## As2SeS2 [P21/c, #14], Se-site P (PSe)
ML-HSE06 hybrid DFT results
remark: further charges may be stable
trap level E_t − E_v (0/−): 0.81 eV

## BaPt2S3 [P41212, #92], S-site Au (AuS)
ML-HSE06 hybrid DFT results
remark: further charges may be stable
trap level E_t − E_v (0/−): 0.94 eV

## YWN3 [C2/c, #15], W-site Cr (CrW)
ML-r2SCAN with HSE06 band edges results
remark: further charges may be stable
trap level E_t − E_v (0/−): 2.27 eV

## BaO2 [C2/c, #15], O-site F (FO)
ML-DD-RSH-CAM results
remark: further charges may be stable
trap level E_t − E_v (0/−): 2.98 eV

## ZrF4 [P21/c, #14], H at an interstitial site (H_i)
ML-r2SCAN with HSE06 band edges results
remark: further charges may be stable
trap level E_t − E_v (0/−): 6.79 eV

## AsBr3Ca3 [#221], As-on-Br antisite defect
ML-DD-RSH-CAM results
remark: further charges may be stable
trap level E_t − E_v (0/−): 1.23 eV

## Bi6TeO12 [R-3, #148], O-site N (NO)
ML-r2SCAN+rVV10 with HSE06 band edges results
remark: further charges may be stable
trap level E_t − E_v (0/−): 1.22 eV

## BaZn2Si2O7 [Cmcm, #63], Zn-site Li (LiZn)
ML-r2SCAN with HSE06 band edges results
remark: further charges may be stable
trap level E_t − E_v (0/−): 1.50 eV

## Ga2Ge2S7 [Imm2, #44], Ge vacancy (VGe)
ML-HSE06 hybrid DFT results
remark: further charges may be stable
trap level E_t − E_v (0/−): 1.44 eV

## PtSi3As2 [P1, #1], As-site O (OAs)
ML-HSE06 hybrid DFT results
remark: further charges may be stable
trap level E_t − E_v (0/−): 0.64 eV

## InAsS4 [I-4, #82], As-site C (CAs)
ML-r2SCAN+rVV10 with HSE06 band edges results
remark: further charges may be stable
trap level E_t − E_v (0/−): 1.08 eV

## Ba4Gd2Mg3Si7O23 [R3, #146], Si-site Al (AlSi)
ML-r2SCAN with HSE06 band edges results
remark: further charges may be stable
trap level E_t − E_v (0/−): 0.72 eV

## Al2SbAs [I-42d], Co on Sb's site
ML-r2SCAN+rVV10 with HSE06 band edges results
remark: further charges may be stable
trap level E_t − E_v (0/−): 0.34 eV

## Ag2CdO4 [I41/a, #88], O vacancy (VO)
ML-DD-RSH-CAM results
remark: further charges may be stable
trap level E_t − E_v (0/−): 2.00 eV

## Sr2GaBP16 [P2221, #17], Ga-site Li (LiGa)
ML-HSE06 hybrid DFT results
remark: further charges may be stable
trap level E_t − E_v (0/−): 0.50 eV

## Sr2SiO4 [Pna21], N on Si's site
ML-HSE06 hybrid DFT results
remark: further charges may be stable
trap level E_t − E_v (0/−): 3.34 eV

## NaTmTe2 [R-3m, #166], Tm-site Mg (MgTm)
ML-r2SCAN+rVV10 with HSE06 band edges results
remark: further charges may be stable; 4f levels left out
trap level E_t − E_v (0/−): 0.08 eV

## Na2LiAlH6 [R-3m, #166], H vacancy (VH)
ML-DD-RSH-CAM results
remark: further charges may be stable
trap level E_t − E_v (0/−): 4.49 eV

## Sr3InP3 [Cmce, #64], P-on-In antisite defect (PIn)
ML-DD-RSH-CAM results
remark: further charges may be stable
trap level E_t − E_v (0/−): 1.62 eV

## MoSeS [P-6m2, #187], Mo-site Nb (NbMo)
ML-r2SCAN+rVV10 with HSE06 band edges results
remark: further charges may be stable
trap level E_t − E_v (0/−): 0.06 eV

## Te15H18Br2O2Cr [P-1], H vacancy
ML-HSE06 hybrid DFT results
remark: further charges may be stable
trap level E_t − E_v (0/−): 0.60 eV

## Cu3Ga3Te4Se2 [C2, #5], Se-site N (NSe)
ML-r2SCAN+rVV10 with HSE06 band edges results
remark: further charges may be stable
trap level E_t − E_v (0/−): 0.02 eV

## Rb2Co3Se4 [Fddd, #70], Co-on-Rb antisite defect (CoRb)
ML-DD-RSH-CAM results
remark: further charges may be stable
trap level E_t − E_v (0/−): 2.61 eV

## Ca2Al2Hf2O9 [Pbcn, #60], Ca-site Li (LiCa)
ML-HSE06 hybrid DFT results
remark: further charges may be stable
trap level E_t − E_v (0/−): 0.88 eV

## Mg2SiO4 [Cmc21, #36], O-site N (NO)
ML-r2SCAN with HSE06 band edges results
remark: further charges may be stable
trap level E_t − E_v (0/−): 2.41 eV

## BaGd2PtO5 [P4/mbm, #127], Gd-site Mg (MgGd)
ML-HSE06 hybrid DFT results
remark: further charges may be stable
trap level E_t − E_v (0/−): 0.40 eV

## NaAlSi [F-43m, #216], Al-site Mg (MgAl)
ML-r2SCAN with HSE06 band edges results
remark: further charges may be stable
trap level E_t − E_v (0/−): 0.02 eV

## Mg6GeO8 [Fm-3m, #225], Ge-site Ir (IrGe)
ML-HSE06 hybrid DFT results
remark: further charges may be stable
trap level E_t − E_v (0/−): 4.26 eV

## LiCoO2 [Pnma, #62], Co-site Cr (CrCo)
ML-HSE06 hybrid DFT results
remark: further charges may be stable
trap level E_t − E_v (0/−): 3.04 eV

## TeSO4 [Cc, #9], O vacancy (VO)
ML-r2SCAN with HSE06 band edges results
remark: further charges may be stable
trap level E_t − E_v (0/−): 3.03 eV

## KLiC2 [Pmmn], K vacancy
ML-HSE06 hybrid DFT results
remark: further charges may be stable
trap level E_t − E_v (0/−): 0.99 eV

## LiGeSe2 [P-1, #2], Se-site P (PSe)
ML-r2SCAN with HSE06 band edges results
remark: further charges may be stable
trap level E_t − E_v (0/−): 0.79 eV